Estimates, from a fitted model

Columns: ML-estimated melting point [K]; ML-estimated thermal conductivity [W/m·K]; ML-estimated incompressibility [GPa]
SrSSiC 1700 5.8 82
intermetallic CrBi3 730 6.8 44.3
HgPb2F5 820 0.67 41.6
rhodium phosphide (Rh3P) (Pm-3m) 1700 18.2 237
cesium technetium oxide (CsTcO4) 820 1.55 16.9
indium scandium oxide (InScO3) 2400 13.5 181
Hf6Ga6Rh4O27 2000 3.37 189
intermetallic Gd26Os8In9 (P4/mbm) 1400 2.08 66
europium fluoride (Eu3F8) 1400 2.70 82
RbTl6CuPt3Cl21 620 0.58 17.1
copper calcium oxide (Cu0.99Ca0.01O) 1500 6.3 119
intermetallic CrAl2 1500 13.1 110
potassium cadmium iodide (K3CdI5) 720 0.495 11.8
iridium iodide (IrI4) 710 1.34 18.9
As4N3Cl11 290 1.02 9.4
titanium tungsten oxide (TiWO4) 1900 3.93 220
Cs6Te2WCl18 810 0.456 12.9
intermetallic Cr3.9Pt0.1 2100 21.3 161
Cr4Ag3SbSe6S3 1200 0.63 66
GaSeCl 840 1.96 22.6
Cd3PI3 (Pnma) 870 0.62 23.1
AsCo2In 1300 7.5 132
MgOsTeO6 1100 2.72 66
sodium gallium telluride (NaGa7Te11) 990 1.40 27.8